These calculated values have been blurred a little, so none is exact

compound & space group & case & method & remark & result \\
\hline
ZrO2 & P21/c & migration of interstitial Sb, monoclinic, charge +5 & approximate r2SCAN & r2SCAN's barrier changed by -0.31 eV from the smaller supercell to the larger, so it may not be converged in the cell's size & migration barrier (along [1 0 1]) 2.18 eV \\
4H-SiC & - & Al_Si-C_i complex & approximate HSE06 & - & position of the +1/0 level above the VBM 0.97 eV \\
ZnSe & F-43m & Li migration by the vacancy mechanism, zinc-blende, on Zn's site, paired with a vacancy of Zn, charge -3 & approximate r2SCAN & The guest and the vacancy have formal charges of one sign, so they may repel, and be kept together only by the definition & activation energy for migration (in all three dimensions) 0.94 eV \\
tetragonal SrTiO3 & - & La at a site normally held by Sr adjacent to a single O vacancy & approximate HSE06 & sensitive to the host's soft mode; the perfect host can distort, which the reference lacks & binding energy of the neutral pair 0.21 eV \\
monoclinic HfO2 & - & Sr_Hf-Ti_Hf complex & approximate HSE06 & the host may rearrange around Sr_Hf–Ti_Hf(+1); a lower state of Sr_Hf–Ti_Hf(+1) may be missing; the host may rearrange around Sr_Hf–Ti_Hf(0) & +1/0 thermodynamic level (from VBM) 1.04 eV \\
θ-Al2O3 & - & F on O's site next to a vacancy of Al & approximate HSE06 & - & stabilization energy of the pair in F_O(+1) + v_Al(0) → F_O–v_Al(+1) 0.59 eV \\
diamond cubic Si & - & Au on Si's site next to interstitial Cr & approximate HSE06 & - & ε(0/-1) referenced to the valence band edge 1.52 eV \\
Cu2O & - & diffusing C interstitials, q = 0, cuprite & approximate r2SCAN & In r2SCAN the search met a form with two or more host atoms on other elements' sites, 1.3 eV under the path's top & kinetic barrier to long-range diffusion (in all three dimensions) 1.66 eV \\
hafnon, HfSiO4 & - & B on Si's site next to P on Si's site & approximate HSE06 & some electrons of B_Si–P_Si(-4) may be the host's own; B_Si–P_Si(-4) may not be converged; some electrons of P_Si(-3) may be the host's own & complex binding energy, B_Si(-1) + P_Si(-3) → B_Si–P_Si(-4) -0.67 eV \\
A-type La2O3 & - & F on O's site next to N on O's site & approximate HSE06 & a level of F_O(0) may be missing & binding energy for all-neutral constituents 2.82 eV \\
wurtzite GaN & P63mc & Be interstitial next to Cd on the Ga sublattice & approximate HSE06 & - & Fermi-level-dependent binding energy at mid-gap 1.12 eV \\
SnO2 & P42/mnm & migration of interstitial lanthanum, rutile, charge +3 & approximate HSE06 & The lowest form's or the saddle's largest moves, in the smaller cell and then in HSE06, add up to over 0.8 Å, so HSE06's value is less sure & energy barrier for diffusion (excluding formation) (in all three dimensions) 2.22 eV \\
β-Ga2O3 & - & zirconium replacing a gallium atom beside fluorine at an oxygen site & approximate HSE06 & - & energy lowering upon pairing, F_O(+1) + Zr_Ga(+1) → F_O–Zr_Ga(+2) -0.67 eV \\
α-quartz SiO2 & - & C_O substitutional defect and Li at an interstitial site side by side & approximate HSE06 & - & binding energy of the pair in charge state 0 1.72 eV \\
BeO & P63mc & Be-site Ti with an adjacent Be vacancy, q = 0, wurtzite & approximate r2SCAN & - & migration barrier (within the (0 0 1) plane) 2.28 eV \\
zinc-blende ZnS & - & Al on Zn's site next to Cl on S's site & approximate HSE06 & Al_Zn–Cl_S(+2) is lower with its parts further apart & complex binding energy for total charge +2 -0.74 eV \\